compound; space group; case; functional; remark; result
CaMgSe₂; Pmn2₁, orthorhombic; -; ML-r²SCAN; -; largest clamped film e31f 0.5 C/m²
HfSbPd₄Zn₂; P4/mmm, tetragonal; -; ML-r²SCAN; -; reflectance (650 nm) 48 %
Ag₂InGaO₄; P3̄m1, trigonal; (011̄1) slab, from the bulk band edges; ML-HSE06; -; electron affinity 4.1 eV
MgLaSbTe; R3m; Te on Sb's site, in the growth that favours it most; ML-r2SCAN+rVV10 with HSE06 band edges; further charges may be stable; formation energy with Fermi level at valence band top (charge 0) 0.4 eV
RhZn₃; Pmmn, orthorhombic; -; ML-r²SCAN; -; lowest plasma frequency 4.3 eV
BaV₂O₆; Cm, monoclinic; Ga substitutional on vanadium (Ga_V), in the growth regime where the defect forms most readily; ML-r2SCAN with HSE06 band edges; further charges may be stable; formation energy with Fermi level at valence band top (charge +2) 0.7 eV
AlIrF₆; R3̄, rhombohedral; -; ML-r²SCAN; -; estimated gap slope with log volume -2.3 eV
ruthenium(101̄1) deposited on cadmium telluride (100); -; -; ML-r2SCAN+rVV10 with HSE06 band edges; this method failed a lab check; hole barrier 0.7 eV